Machine-learning estimates, not calculations

Formula & Method & Remark & Work of separation (WoS) [J m-2] \\
\hline
orthorhombic Pt$_{3}$Ge$_{2}$ (100) on WC-type ZrTe (11$\bar{2}$0) & ML-estimated r2SCAN+rVV10 & - & 2.74 \\
hexagonal Ho (10$\bar{1}$0) on tetragonal Y$_{2}$BiO$_{2}$ (101) & ML-estimated r2SCAN+rVV10 & - & 2.22 \\
orthorhombic Cu$_{3}$Sn (100) on α-GaF$_{3}$ (01$\bar{1}$2) & ML-estimated r2SCAN+rVV10 & this method failed a lab check: work of separation & 0.46 \\
orthorhombic Ag$_{3}$Sn (021) on orthorhombic TlF$_{3}$ (010) & ML-estimated r2SCAN+rVV10 & this method failed a lab check: work of separation & 1.14 \\
MgCu2-type ZrW$_{2}$ (100) on rhombohedral perovskite LaCuO$_{3}$ (10$\bar{1}$4) & ML-estimated r2SCAN+rVV10 & - & 5.34 \\
Cmcm Pd3Te2(010) on Fm-3m BaO(100) & ML-estimated r2SCAN+rVV10 & this method failed a lab check: work of separation & 1.14 \\
P-421c Pd4Se(110) on I41/amd YSi2(001) & ML-estimated r2SCAN+rVV10 & - & 4.39 \\
C2/m CuAl(10-1) on Fm-3m Ar(100) & ML-estimated r2SCAN+rVV10 & this method failed a lab check: work of separation & 0.18 \\
orthorhombic WTe$_{2}$ (001) on zircon-type NbBO$_{4}$ (100) & ML-estimated r2SCAN+rVV10 & this method failed a lab check: work of separation & 0.32 \\
B1 TbTe (100) on cubic ScPt (110) & ML-estimated r2SCAN+rVV10 & - & 1.32 \\
cubic Ge (100) on orthorhombic InI (111) & ML-estimated r2SCAN+rVV10 & - & 0.58 \\
hexagonal MgB$_{2}$ (10$\bar{1}$1) on orthorhombic CaH$_{2}$ (001) & ML-estimated r2SCAN+rVV10 & this method failed a lab check: work of separation & 1.28 \\